Crystal; Symmetry; System; Theory; Remark; Result
Ta4Cr4Ga5Se15; C2; -; ML-r²SCAN+rVV10; -; shear elastic modulus 22.7 GPa
TaCo2Ga/InGaP2(110) contact; -; -; ML-r2SCAN meta-GGA; -; interfacial energy σ 1.42 J/m²
Te2O5(100) [P2_1] on top of AlN(0001)A [P6_3mc]; -; -; ML-r²SCAN+rVV10; this method failed a lab check; work per unit area to separate the interface into two free surfaces 3.84 J/m²
K4Cu2Te2S; I-42m; Te vacancy; ML-DD-RSH-CAM; further charges may be stable; charge-state transition level (0/-1) referenced to the VBM 2.96 eV